Estimates, from a fitted model

ML-estimated band gap [electronvolts]:
La5VS4O6, 1.54
Al0.9In0.1Te2Cu, 1.94
Ca2Ti4Cr2Pt3O16, 1.46
K4S3 (P21/c, No. 14), 1.94
Cu1.57Zn0.43O, 1.92
SrAlO2I (I4/mmm, No. 139), 5.29
RbCdSbS3, 2.31
Ba3Dy2P4O15.2S0.8, 4.90